Neural-network predictions for real and hypothetical materials (not calculations):

Formula; Functional; Result
pyrochlore Ca2Ta2O7(110) deposited on post-perovskite CaPtO3(010); ML-r2SCAN+rVV10 with HSE06 band edges; VBO (Ca2Ta2O7 relative to CaPtO3) -0.09 eV
cubic Li2Te(110) deposited on cubic CdTe(110), lattice match 2; ML-r2SCAN+rVV10 with HSE06 band edges; VBO (Li2Te relative to CdTe) -0.46 eV
trigonal SrMg2Sb2(10-11) deposited on rhombohedral Al2O3(01-12), lattice match 2; ML-r2SCAN+rVV10 with HSE06 band edges; VBO (SrMg2Sb2 relative to Al2O3) 4.48 eV
tetragonal ZnSnP2(110) deposited on hexagonal K3P(0001), lattice match 2; ML-r2SCAN+rVV10 with HSE06 band edges; VBO (ZnSnP2 relative to K3P) -0.52 eV